Approximate values from a learned model for materials that may not exist (not simulated directly):

[ML-r2SCAN shifted to the HSE06 gap] P2S5 (Cmmm): nc(589 nm) = 2.44
[ML-r2SCAN+rVV10 shifted to the HSE06 gap] LiTlThSe3 (Cmcm): nc(589 nm) = 2.84
[ML-r2SCAN+rVV10 shifted to the HSE06 gap] C6H4N2S3 (Cc): nc(589 nm) = 2.06
[ML-r2SCAN+rVV10 shifted to the HSE06 gap] GaCu6Sb3S9 (Pnma): nc(589 nm) = 3.79
[ML-r2SCAN shifted to the HSE06 gap] KY(SO4)2 (P-3): nc(589 nm) = 1.57
[ML-r2SCAN shifted to the HSE06 gap+SOC] CsTaFe2SBr8 (P21/c): nc(589 nm) = 2.24
[ML-r2SCAN shifted to the HSE06 gap] BiBSe3O9 (P21/c): nc(589 nm) = 1.99
[ML-r2SCAN+rVV10 shifted to the HSE06 gap] TiF4 (I4/mmm): nc(589 nm) = 1.69